Compound & Symmetry & Method & Resistivity ρ at 300 K [μΩ-cm] \\
\hline
Pd$_4$Mg$_4$Si$_3$ & C2/c & ML-DFT (PBEsol) & 28.7 \\
ScCu9Ga2 & R-3m & ML-DFT (r2SCAN) & 20.8 \\
V16GaCo2Pt9 & P3m1 & ML-DFT (r2SCAN) & 98 \\
Ir$_6$Zn$_6$Sc$_3$Mg & Fm-3m & ML-DFT (r2SCAN) & 27.0 \\
InMn$_4$GeC$_2$ & P-6m2 & ML-DFT (r2SCAN) & 43.4 \\
Zn3Si2 & R-3c & ML-DFT (r2SCAN) & 25.6 \\
Sn$_8$V$_4$Nb$_5$Ti$_7$ & Amm2 & ML-DFT (r2SCAN) & 160 \\
Ir$_4$Mo & I4/m & ML-DFT (PBEsol) & 13.2 \\